Approximate values from a learned model (not simulated directly).

Compound & Space group & Case & Method & Remark & Result \\
\hline
Zr2PbO6 & I-43m & - & ML-r²SCAN & - & static dielectric constant κ 36.1 \\
Fm-3m SrO(100)/F-43m BAs(110) interface & - & - & ML-r2SCAN+rVV10 with HSE06 band edges & - & valence band discontinuity ΔEv (positive if higher in SrO) -0.19 eV \\
amorphous Ge18Si15Te49Se18 & - & - & ML-r2SCAN+D3 & a learned potential made the glass & formation energy per atom -0.05 eV atom⁻¹ \\
ScNaO2 & Pna21 & - & ML-r²SCAN & - & ε_elec from r2SCAN 2.96 \\
MoBi3O7 & C2 & - & ML-r²SCAN & - & average electron effective mass 2.07 m0 \\
amorphous Co69B18Ni13 & - & - & ML-r²SCAN & a learned potential made the glass; the modulus is about 15% above a fully relaxed glass's & elastic modulus 167 GPa \\
Zr6RhZn & R-3 & (12-32) surface & ML-r²SCAN & - & surface formation energy 1.75 J m⁻² \\
P (phosphorus) & Cmce & isolated Ge solute atom & ML-r2SCAN+rVV10 & - & dissolution energy from the elemental solute 0.67 eV \\
HfMn7Co16Si8 & Fm-3m & (110) surface & ML-r²SCAN & - & surface formation energy 2.37 J m⁻² \\
β-Al1.5In0.25Ga0.25O3/β-Al1.25In0.25Ga0.5O3 on β-Al0.75In0.5Ga0.75O3(010) & - & - & an ML model of a dielectric-dependent hybrid + spin-orbit coupling & this method failed a lab check & conduction band discontinuity ΔEc (positive if higher in β-Al1.25In0.25Ga0.5O3) -0.22 eV \\
P6/mmm VB2(10-11) on Fd-3m Si(100) & - & - & ML-r2SCAN+rVV10 with HSE06 band edges & this method failed a lab check & barrier height ΦBn 0.56 eV \\
amorphous B0.6Al0.2Zr0.2O0.992N0.405 & - & - & ML-r2SCAN+rVV10 & a learned potential made the glass & formation energy per atom -2.33 eV atom⁻¹ \\
BiZrCd & P4/nmm & (102) surface & ML-r²SCAN & - & work function φ 4.02 eV \\
Ta2SrSi4O14 & P21 & - & ML-r²SCAN & - & incompressibility 85 GPa \\
GaNi6B2 & Immm & (011) surface & ML-r²SCAN & - & work function φ 4.81 eV \\
Cr2YbK2CsO8 & Cm & - & ML-r2SCAN+U & - & enthalpy of formation -2.34 eV atom⁻¹ \\
largely disordered AlPd on amorphous HfSiO4 with 7 O/nm² between them & - & - & ML-r²SCAN & a learned potential made the glass; this method failed a lab check & effective work function 4.56 eV \\
BaNi2La6 & Immm & neutral Vac_Ba, at the Ba-rich extreme & ML-r²SCAN & - & E_f 1.21 eV \\
ZrB2H8F2 & Fmm2 & (110) surface & ML-r2SCAN+rVV10 & - & VBM depth below vacuum 8.08 eV \\
P-4m2 InGaSb2(001) [zincblende (100)] on Fm-3m SnTe(100) & - & - & ML-r2SCAN+rVV10 with HSE06 band edges & - & valence band discontinuity ΔEv (positive if higher in InGaSb2) -0.03 eV \\
Al2ZnAg2S5 & C2 & (210) surface & ML-r²SCAN & - & surface formation energy 0.55 J m⁻² \\
Ba4Au3Ge20 & Pm-3n & - & ML-r²SCAN & - & resistivity ρ at 300 K 114 μΩ-cm \\
Sc3FeC4 on 4H-SiC(0001) & - & - & ML-r2SCAN with HSE06 band edges & this method failed a lab check & barrier height ΦBn 1.33 eV \\
Ba2CaZn2 & P4/mbm & - & ML-r²SCAN & - & enthalpy of formation -0.11 eV atom⁻¹ \\